Q: What does ML-r²SCAN with hybrid band edges give for a film of a-Al₀.₈Y₀.₂O₁.₅ on MoSe₂ monolayer (remark: a learned potential made the glass; this method failed a lab check)?
A: The electron barrier height is 2.06 eV.

Task: estimate the ML-r²SCAN with hybrid band edges result for a film of a-In₀.₅Mg₀.₅O₁.₇₁N₀.₁₉ on 4H-SiC (remark: a learned potential made the glass; this method failed a lab check).
Answer: electron barrier height -1.64 eV